Learned estimates of DFT results (not first-principles results)

ML-r²SCAN+rVV10 predicts that monoclinic GeCl2F10 in P21/c, no. 14 has a shear modulus μ of 7.7 GPa.
ML-DFT-r2SCAN gives orthorhombic TaMnB3 (tantalum manganese boride) in Cmcm, no. 63 a shear modulus μ of 221 GPa.
ML-DFT-r2SCAN predicts that tetragonal Fe20B20AlSi19 in P4, no. 75 has a shear modulus μ of 188 GPa.
ML-r²SCAN+U gives orthorhombic Li2MgCo(PO4)2 in Pmc21, no. 26 a shear modulus μ of 52 GPa.
ML-DFT-r2SCAN predicts that rhombohedral LiGeO2 in R-3m, no. 166 has a shear modulus μ of 67 GPa.
ML-DFT-r2SCAN predicts that trigonal Y30ScNi3C39 (yttrium scandium nickel carbide) in P3m1, no. 156 has a shear modulus μ of 77 GPa.
ML-r²SCAN+rVV10 predicts that rhombohedral Cs4K4HAu3Br4 in R-3m, no. 166 has a shear modulus μ of 7.2 GPa.
ML-DFT-r2SCAN gives cubic TaAl8IrO11 (tantalum aluminum iridium oxide) in I4132, no. 214 a shear modulus μ of 113 GPa.
ML-r²SCAN+rVV10 predicts that rhombohedral Cs2MnSe3 (cesium manganese selenide) in R-3m, no. 166 has a shear modulus μ of 7.0 GPa.
ML-DFT-r2SCAN predicts that orthorhombic Ba5Al5Sb (barium aluminum antimonide) in Cmm2, no. 35 has a shear modulus μ of 19.5 GPa.
ML-DFT-r2SCAN gives orthorhombic Sc2TaNb2Se10 (scandium tantalum niobium selenide) in Cmcm, no. 63 a shear modulus μ of 18.9 GPa.
ML-DFT-r2SCAN predicts that triclinic Cd-Ni-Rh compound Cd4NiRh in P1, no. 1 has a shear modulus μ of 32.0 GPa.
ML-DFT-r2SCAN predicts that cubic Zr8S7 (zirconium sulfide) in Fm-3m, no. 225 has a shear modulus μ of 48.6 GPa.
ML-r²SCAN+rVV10 gives hexagonal Zr2AsTe in P63/mmc, no. 194 a shear modulus μ of 60 GPa.
ML-r²SCAN+rVV10 predicts that triclinic C32H36N2O4S2 in P-1, no. 2 has a shear modulus μ of 5.2 GPa.
ML-DFT-r2SCAN predicts that tetragonal Sr-Pt-Sn compound SrPt2Sn2 in I4/mmm, no. 139 has a shear modulus μ of 19.5 GPa.
ML-DFT-r2SCAN gives Co2Be3 in Cmcm a shear modulus μ of 123 GPa.
ML-r²SCAN+rVV10 predicts that rhombohedral Cs2MgP2O6 in R-3m, no. 166 has a shear modulus μ of 40.5 GPa.
ML-r²SCAN+rVV10 gives trigonal Cs3Rb4Ca2Br7Cl4 in P3m1, no. 156 a shear modulus μ of 7.1 GPa.
ML-DFT-r2SCAN gives monoclinic Lu6Te5O in C2/m, no. 12 a shear modulus μ of 33.7 GPa.
ML-DFT-r2SCAN predicts that MgNb2Mo5 in I4/mmm has a shear modulus μ of 72 GPa.
ML-DFT-r2SCAN predicts that NaMgScF6 in P-31c has a shear modulus μ of 26.6 GPa.
ML-r²SCAN+rVV10 gives tetragonal In3Sb2AsSe10 in P4/mnc, no. 128 a shear modulus μ of 15.4 GPa.
ML-r²SCAN+D4 gives Er2V6Cu3BiO26 in P3 a shear modulus μ of 31.5 GPa.